Please note that all values here are machine-learned estimates of the indicated method's results, not actual calculations or measurements. Some random noise has been added.

For Co at an interstitial site at the Si(111) face beneath a layer of VN (remark: an idealized interface), the segregation energy (final minus initial energy as the dopant leaves the semiconductor interior for the best interface site) at the surrogate r2SCAN level of theory is -0.6 eV.
The table lists the surrogate HSE06 neutral complex binding energy for a single Pd atom replacing Si in the first coordination shell of the As-on-Si substitution in SiGe, ordered as zinc blende (the real alloy is random) as 1.1 eV.
The surrogate r2SCAN result for the interface segregation energy (referenced to the dopant inside the semiconductor, negative if the best interface site attracts it) of a single B interstitial at the junction of GdSi and Si(110) (remark: an idealized interface) is -4.0 eV.
Method: surrogate HSE06; property: defect binding energy (pair and separate parts all uncharged, positive means bound); structure: wurtzite AlN with Si on the N sublattice sitting right next to Ba substituting for Al; value: 3.09 eV.
In the surrogate r2SCAN description of an overlayer of Pb(111) on B-ended aluminium diboride-type ZrB2(0001) with O impurities at 1.0e15 cm⁻² at the buried interface (remark: not checked against measurements), the work of separation (relaxed, with the impurity staying on whichever surface gives the lower energy) is about 0.2 J/m².
The predicted work of separation for In(101) on tetragonal zirconia-type ZrO2(001) with B at 4.8 atoms per nm² between them (remark: not checked against measurements), using surrogate r2SCAN, is about 0.2 J/m².
The energy of segregation (dopant at the optimal interface site minus dopant in the semiconductor) obtained with surrogate r2SCAN for a single Hf interstitial at the interface that Si(001) forms with AuSn (remark: an idealized interface) is -2.3 eV.
The surrogate r2SCAN number for the separation energy per unit area (after relaxation, impurity kept on the side that minimizes the energy) of WSi-ended W5Si3(110) (W5Si3 structure) covered first with H impurities at 2.2e14 cm⁻² and then with CoAl(110) (remark: not checked against measurements) is about 3.4 J/m2.
Using surrogate HSE06, we find that the pair binding strength (energy by which the neutral pair lies below its separate neutral constituents) for substitutional S on the C site and a single C interstitial side by side in SiC (P63mc) is 1.4 eV.
The surrogate HSE06 functional places the binding energy (cost of moving the two defects far apart, all species neutral) for the 1NN complex of an interstitial Na atom with substitutional O on the Si site in SiGe, ordered as zinc blende (the real alloy is random) at 1.6 eV.
If you need the neutral-interstitial binding energy for the defect in Ge made by adding interstitial Co to a vacant site bordered by four Te in substitutional positions, surrogate HSE06 gives about 1.4 eV.
The defect-pair binding energy (all species neutral, positive for attraction) obtained with surrogate HSE06 for the Bi_Si substitutional defect directly beside vanadium occupying one Si site in silicon is 1.4 eV.
In surrogate HSE06, the binding energy (separated minus paired, all defects neutral) associated with a pair of adjacent defects in C comprising the Ti interstitial and an interstitial Ru atom is 5.1 eV.
Evaluating the stepwise interstitial binding energy for a single Sn2V defect in germanium after capturing Li at an interstitial site (remark: all defects neutral) with surrogate HSE06 gives 1.0 eV.
The surrogate r2SCAN number for the work of separation (relaxed separated slabs minus the joined interface, per unit area, with the impurity on its preferred side) of Pb(001) on Mo2C(101) (ζ-Fe2N structure) with 2.4e14 N atoms per square centimetre between them (remark: not checked against measurements) is 0.9 J/m2.
Surrogate HSE06 binding energy (energy released when two neutral defects form a neutral pair) for a complex of Cd occupying one Ge site and the Au_Ge substitutional defect at nearest-neighbour separation in SiGe, ordered as zinc blende (the real alloy is random): about 1.2 eV.
